This document contains no calculations or measurements, only machine-learned estimates of what each named method would give. Some random noise has been added.

In the case of Ga substituting for Si placed at the Y3Ge5-on-Si(111) interface (remark: an idealized interface), the minimum segregation energy (interface minus semiconductor interior, at the most favourable site) from ML-estimated r2SCAN is -1.1 eV.
Our ML-estimated r2SCAN+rVV10 estimate of the relaxed work of separation (cost per unit area of detaching the film, with the impurity on the more favourable face) for Hf(0001) on anti-CdI2-type Ta2C(01-11) with 7.7 atoms/nm² of Ti between them (remark: this method has passed no lab check, and failed one on pairs that react) is 4.0 J/m².
The predicted total neutral-cluster binding energy for a single P2Zn2V defect in silicon, using ML-estimated HSE06, is about 7.28 eV.
The predicted overall binding energy for a dopant-vacancy complex of composition PGa2V in silicon (remark: all defects neutral), using ML-estimated HSE06, is 4.2 eV.
Applied to the AgMg(110)/α-MoB-type MoB(112) junction incorporating 0.20 ML of B (remark: this method has passed no lab check, and failed one on pairs that react), ML-estimated r2SCAN+rVV10 gives the interfacial work of separation (both surfaces relaxed, impurity retained by the one that binds it more strongly) as about 2.5 J/m².
Here the relaxed interfacial work of separation for Ag(111) bonded to NiGe(111) (MnP structure) with a sheet density of 7.4e14 Cl atoms per cm² in between (remark: not checked against measurements) is given by ML-estimated r2SCAN as 0.5 J/m2.
Result for Ru substituting for Si and substitutional Cd side by side in silicon, ML-estimated HSE06 level, pairing energy (isolated neutral defects minus neutral pair, positive if bound): 0.55 eV.
At the ML-estimated HSE06 level, the binding energy (neutral pair relative to its separate neutral parts, positive if bound) for α-Al2O3 with the Bi-on-Al substitution sitting right next to a single Na atom replacing Al is 5.99 eV.
We report the ML-estimated r2SCAN energy of segregation (dopant at the optimal interface site minus dopant in the semiconductor) for Co at an interstitial site at the interface of HfN (rock salt) on Si(001) (remark: an idealized interface) as about -2.17 eV.
